Approximate values: calculated results with some random noise added.

Modelling the interface of Si0.5Ge0.5 on Si(110) (remark: the alloy is an ordered stand-in) with approximate DFT-HSE06, one finds that the conduction band offset (Si0.5Ge0.5 less Si) is about -0.1 eV.
Turning to interstitial copper at the interface of Si0.5Ge0.5 grown on (111)-oriented silicon (at a coverage of 1.95 × 10¹⁴ atoms cm⁻²) (remark: another sort of site lies lower; the alloy is an ordered stand-in), the approximate DFT-HSE06 segregation energy (from the interior of Si0.5Ge0.5) amounts to -0.19 eV.
Evaluating the migration barrier (along [1 2 -1]) for Ga_i migration in rhombohedral LaAlO3 (charge state +3) with approximate DFT-r2SCAN gives 0.56 eV.
Turning to crystalline Ta3W on amorphous HfSiO4 with 2 O/nm² between them (remark: a learned potential made the glass), the approximate DFT-r2SCAN unrelaxed work of separation amounts to 2.36 J/m².
As for boron incorporated on aluminum, gallium or indium sites at the interface between In0.5Al0.5As and the In0.5Ga0.5As(001) substrate (at a coverage of 1.44 × 10¹⁴ atoms cm⁻²), the shift of the band offsets (In0.5Al0.5As less In0.5Ga0.5As) with approximate DFT-r2SCAN comes out at 0.00 eV.
For a system consisting of Ti with Ru in solid solution (400 K), the approximate DFT-r2SCAN segregation energy at the deepest site is -0.99 eV.
Next is diffusion of the Ti_Mg-Vac_Mg complex in rock-salt MgO (charge state 0), where approximate DFT-r2SCAN puts the top of the highest hop in which the guest moves at about 3.1 eV.
Approximate DFT-HSE06 predicts the migration barrier (within the (0 0 1) plane) for Cu migration by the interstitial mechanism in La2O3 (P-3m1, hexagonal, charge +2, unpaired electrons: 1) (remark: The lowest form's or the saddle's largest moves, in the smaller cell and then in HSE06, add up to over 0.8 Å, so HSE06's value is less sure) to be 0.10 eV.
Next is Cl on Se's site next to Cl on Se's site in zinc-blende ZnSe (F-43m) (remark: the host may rearrange around Cl_Se–Cl_Se(0)), where approximate DFT-HSE06 puts the metastable transition level above valence band (+1/0) at 1.7 eV.
